# Values estimated by a neural network for possibly hypothetical materials

Calculations on Tl3LaY2Te6 (P-1) with ML-r2SCAN+rVV10 yield a K0 of 32 GPa. Calculations on the (110) surface of Hf5Al24 (I-43m) with ML-DFT-r2SCAN yield an Ead of S using r²SCAN of -2.5 eV. With ML-r2SCAN+rVV10, we obtain for amorphous Si79Zn21 oxynitride with 43% N (remark: a learned potential made the glass) a Young's modulus E of 131 GPa. Calculations on PbZr0.75Ti0.25O3/Na0.5Ag0.5TaO3 on LaAl0.25Sc0.75O3(001) with an ML model of a dielectric-dependent hybrid + spin-orbit coupling (remark: this method failed a lab check) yield a conduction-band edge of Na0.5Ag0.5TaO3 above that of PbZr0.75Ti0.25O3 of -0.1 eV. Calculations on P-3m1 Co2AlSi2(01-11) on top of Cmcm Sr2Ta2O7(010) with ML-r2SCAN+rVV10 with HSE06 band edges (remark: this method failed a lab check) yield an electron injection barrier of 0.0 eV. With ML-DFT-r2SCAN, we obtain for a (0 1 1)-oriented ThVTi2 surface (Pnma) a work function Φ of 3.1 eV. Calculations on an a-Al0.5Ta0.5O1.45N0.36 gate dielectric on 4H-SiC with ML-r2SCAN with hybrid band edges (remark: a learned potential made the glass; this method failed a lab check) yield a conduction band offset (Al0.5Ta0.5O1.45N0.36 relative to 4H-SiC) of 0.1 eV. Calculations on Ca3Nb2Ga2P (Fmm2) with ML-DFT-r2SCAN yield a K0 of 65 GPa. With an ML model of the study of adsorption in HSE06 (starting from r2SCAN's structures), we obtain for a (0001)-oriented V2CH surface (P-3m1) a hybrid-DFT (HSE06) adsorption energy for *H of -0.7 eV. Calculations on a-ZrO2 covered by crystalline Ta3NbC4 with ML-DFT-r2SCAN (remark: a learned potential made the glass; this method failed a lab check) yield an EWF of 3.9 eV. Calculations on a-Se72Si28 with ML-r2SCAN+D3 (remark: a learned potential made the glass) yield a predicted gap without tail states of 2.3 eV. Calculations on La3AlSn3 (C2/m) with ML-DFT-r2SCAN yield a plasma frequency of 1.8 eV.